README: all listed values are machine-learned estimates of what the stated method would give and should not be cited as calculations or measurements. Some random noise has been added.

ML-estimated DFT-r2SCAN puts the work of separation (relaxed, with the impurity staying on whichever surface gives the lower energy) for the Ir(111)/corundum-type Al₂O₃(011̄2) stack with Cl at a dose of 6.2e14 cm^-2 between the layers (remark: not checked against measurements) at about 0.2 J m-2.
When the interface between Nb(110) and polar orthorhombic hafnia-type ZrO₂(210) containing 4.3e14 atoms/cm² of Mn (remark: not checked against measurements) is treated with ML-estimated DFT-r2SCAN, the film-substrate work of separation (including relaxation, with the impurity remaining on the surface where it is more stable) is 2.2 J m-2.
This section concerns iron in an interstitial position complexed with substitutional lanthanum in diamond-cubic germanium (Fd-3m), whose complex binding energy for neutral defects (energy cost of separating the pair) in ML-estimated DFT-HSE06 is about 2.27 eV.
If ML-estimated DFT-HSE06 is used for vanadium on Si's site next to interstitial Li in diamond cubic Si (Fd-3m), the resulting pairing energy (> 0 is attractive) for neutral defects is 0.62 eV.
Turning to a magnesium–nitrogen defect pair (Mg_Si–N_i) in zinc-blende SiGe (F-43m, atomically ordered alloy), the ML-estimated DFT-HSE06 binding energy (positive if they attract) (between neutral defects) amounts to 1.4 eV.
This section concerns an interface between HfIr₃ (relaxed from COD 1522740) and Si(001) containing an interstitial Cr atom (remark: an idealized interface), whose bulk-to-interface transfer energy (dopant energy at the best interface site minus that in the semiconductor) in ML-estimated DFT-r2SCAN is -1.0 eV.
The ML-estimated DFT-HSE06 binding energy (neutral pair from neutral constituents, positive = bound) for the Hf–Mg complex (Hf_i–Mg_Ga) in beta-gallium oxide is 5.4 eV.
The table lists the ML-estimated DFT-HSE06 binding energy (positive if they attract) (between neutral defects) for substitutional lithium next to substitutional palladium in α-germanium as 1.2 eV.
With exchange and correlation described by ML-estimated DFT-r2SCAN, the interface segregation energy for Sb on a host lattice site at the Si(111) face beneath a layer of TiPt₃ (relaxed from COD 1539263) (remark: an idealized interface) is about -1.37 eV.
Question: For an overlayer of Co(0001) on TiN(110) with N at 4.8 atoms per nm² at the buried interface (remark: not checked against measurements), what is the work of separation (relaxed, with the impurity staying on whichever surface gives the lower energy) in ML-estimated DFT-r2SCAN? Answer: 2.9 J m-2.
For the Mo(110)/LaAlO₃(101̄0) boundary decorated with S at 7.9 atoms per nm² (remark: not checked against measurements), ML-estimated DFT-r2SCAN gives the interfacial work of separation as about 0.15 J m-2.
ML-estimated DFT-r2SCAN segregation energy per atom (most stable interface position minus a position inside the semiconductor) for B at an interstitial site at the interface of Si(001) with an overlayer of RuZn₃ (remark: an idealized interface): -3.5 eV.
Applied to the complex formed by a vacant oxygen site and nickel in an interstitial position in rutile (titania), ML-estimated DFT-HSE06 gives the E_bind for neutral defects (isolated defects minus complex) as about 0.1 eV.
